Predictions of a model fitted to DFT for real and hypothetical materials

Cu2CdSiS4 in Pmn21, orthorhombic, Co-on-Cd substitution by ML-HSE06 hybrid DFT (remark: further charges may be stable) → (0/-) charge transition level above the VBM 1.8 eV
Cu2Zn3S4 in Cmm2, orthorhombic, Te-on-S substitution by ML-r2SCAN+rVV10 with HSE06 band edges (remark: further charges may be stable) → (0/-) charge transition level above the VBM 2.2 eV
vanadyl arsenate (VO(AsO4)) in P4/n, tetragonal, Ag-on-vanadium substitution by ML-r2SCAN+rVV10 with HSE06 band edges (remark: further charges may be stable) → (0/-) charge transition level above the VBM 1.8 eV
SiSeS in C2/m, N on Se's site by ML-r2SCAN+rVV10 with HSE06 band edges (remark: further charges may be stable) → (0/-) charge transition level above the VBM 1.2 eV
TlCd2O2(BO3) in P2/m, monoclinic, Cd-on-B antisite defect by ML-r2SCAN with HSE06 band edges (remark: further charges may be stable) → (0/-) charge transition level above the VBM 1.0 eV
RaY2Si2O7F2 in P-1, triclinic, vacancy on the F sublattice by ML-r2SCAN with HSE06 band edges (remark: further charges may be stable) → (0/-) charge transition level above the VBM 6.2 eV
BaY2Si2O7F2 in P-1, triclinic, Na-on-Ba substitution by ML-r2SCAN with HSE06 band edges (remark: further charges may be stable) → (0/-) charge transition level above the VBM 1.5 eV
NaAlTe2 in I-42d, Al on Te's site by ML-HSE06 hybrid DFT (remark: further charges may be stable) → (0/-) charge transition level above the VBM 1.9 eV
Cd4TeSe3 in R3m, rhombohedral, Li-on-Cd substitution by ML-DD-RSH-CAM (remark: further charges may be stable) → (0/-) charge transition level above the VBM 0.1 eV
scandium oxide (Sc2O3) in R-3c, rhombohedral, Mg-on-Sc substitution by ML-r2SCAN with HSE06 band edges (remark: further charges may be stable) → (0/-) charge transition level above the VBM 0.9 eV
La5O2NS4 in C2/m, monoclinic, C-on-O substitution by ML-HSE06 hybrid DFT (remark: further charges may be stable) → (0/-) charge transition level above the VBM 1.1 eV
RbLi2YO3 in Pmmn, orthorhombic, Cu-on-O substitution by ML-HSE06 hybrid DFT (remark: further charges may be stable) → (0/-) charge transition level above the VBM 3.8 eV
germanium diselenide (GeSe2) in P21/c, monoclinic, B-on-Ge substitution by ML-r2SCAN+rVV10 with HSE06 band edges (remark: further charges may be stable) → (0/-) charge transition level above the VBM 0.8 eV
ZnAlON in Pmc21, orthorhombic, Li-on-Zn substitution by ML-r2SCAN with HSE06 band edges (remark: further charges may be stable) → (0/-) charge transition level above the VBM 1.3 eV
BaAgSF in P4/nmm, tetragonal, F interstitial by ML-HSE06 hybrid DFT (remark: further charges may be stable) → (0/-) charge transition level above the VBM 0.5 eV
silicon carbide (SiC) in P3m1, trigonal, B-on-Si substitution by ML-HSE06 hybrid DFT (remark: further charges may be stable) → (0/-) charge transition level above the VBM 0.3 eV
Rb3GaSb2 in Ibam, orthorhombic, vacancy on the Rb sublattice by ML-HSE06 hybrid DFT (remark: further charges may be stable) → (0/-) charge transition level above the VBM 0.2 eV
Be2SnSiAs4 in I-4, tetragonal, Sb-on-Sn substitution by ML-HSE06 hybrid DFT (remark: further charges may be stable) → (0/-) charge transition level above the VBM 1.5 eV
ZnAlAsS in R3m, rhombohedral, vacancy on the Al sublattice by ML-r2SCAN with HSE06 band edges (remark: further charges may be stable) → (0/-) charge transition level above the VBM 0.8 eV
Ge2SeS2 in P21/c, monoclinic, vacancy on the Se sublattice by ML-r2SCAN+rVV10 with HSE06 band edges (remark: further charges may be stable) → (0/-) charge transition level above the VBM 1.7 eV
LaMgAgAs2 in P3m1, Cd on Ag's site by ML-r2SCAN with HSE06 band edges (remark: further charges may be stable) → (0/-) charge transition level above the VBM 1.2 eV
Sn3As8 in I213, cubic, vacancy on the As sublattice by ML-r2SCAN+rVV10 with HSE06 band edges (remark: further charges may be stable) → (0/-) charge transition level above the VBM 0.4 eV
Mg2ZnSe2S in Cc, monoclinic, F-on-S substitution by ML-DD-RSH-CAM (remark: further charges may be stable) → (0/-) charge transition level above the VBM 3.6 eV
LaY7O12 in C2/c, Mg on La's site by ML-DD-RSH-CAM (remark: further charges may be stable) → (0/-) charge transition level above the VBM 2.1 eV
Sr3Sn8Te4Se7 in Cc, Te vacancy by ML-DD-RSH-CAM (remark: further charges may be stable) → (0/-) charge transition level above the VBM 0.6 eV
KSr4(SmO3)3 in Ama2, orthorhombic, vacancy on the O sublattice by ML-r2SCAN with HSE06 band edges (remark: further charges may be stable; 4f levels left out) → (0/-) charge transition level above the VBM 4.9 eV
Co4Sn3Ge3Te6 in R-3, rhombohedral, vacancy on the Ge sublattice by ML-r2SCAN with HSE06 band edges (remark: further charges may be stable) → (0/-) charge transition level above the VBM 0.4 eV
As2Te3 in C2/m, Sn on As's site by ML-HSE06 hybrid DFT (remark: further charges may be stable) → (0/-) charge transition level above the VBM 0.4 eV
copper(I) tetrathiomolybdate (Cu2MoS4) in I-42m, tetragonal, Mo interstitial by ML-HSE06 hybrid DFT (remark: further charges may be stable) → (0/-) charge transition level above the VBM 1.8 eV
BaSrMg4N4 in P-3m1, Li on Mg's site by ML-DD-RSH-CAM (remark: further charges may be stable) → (0/-) charge transition level above the VBM 0.7 eV
InGaP2 in I-42d, tetragonal, Mg-on-In substitution by ML-r2SCAN with HSE06 band edges (remark: further charges may be stable) → (0/-) charge transition level above the VBM 0.0 eV